Surrogate-model predictions

- SrO(100)/BaCu2O2(001): estimated r2SCAN+rVV10 work of separation 0.99 J/m²
- Pt2Ge(10-11)/MgPd(100): estimated r2SCAN+rVV10 work of separation 3.08 J/m²
- P63/mmc LiNbO2(0001) on P63/mmc Na3As(0001): estimated r2SCAN+rVV10 work of separation 1.1 J/m²
- HfO2(010) (Pbca)/CaF2(110): estimated r2SCAN+rVV10 work of separation 1.4 J/m²
- P42/mnm SnO2(100) on R-3m RbHoSe2(10-14): estimated r2SCAN+rVV10 work of separation 0.72 J/m²
- ZrH2(101)/LaSn3(100): estimated r2SCAN+rVV10 work of separation 1.51 J/m²
- HgF2(111)/SrF2(111): estimated r2SCAN+rVV10 work of separation 1.17 J/m²
- Ru(0001) on Ta2Si(112) (CuAl2 structure): estimated r2SCAN+rVV10 (remark: this method has passed no lab check, and failed one on pairs that react) work of separation 5.1 J/m²
- AgBr(100)/Sr3Sn2O7(100): estimated r2SCAN+rVV10 work of separation 0.97 J/m²
- ScRh3(100)/Ca4Al6O13(100): estimated r2SCAN+rVV10 (remark: this method failed a lab check: work of separation) work of separation 1.54 J/m²
- Ta2Ni(110)/PbS(110): estimated r2SCAN+rVV10 (remark: this method failed a lab check: work of separation) work of separation 2.71 J/m²
- Th2N2Te(101)/Ag2GeS3(110): estimated r2SCAN+rVV10 work of separation 1.1 J/m²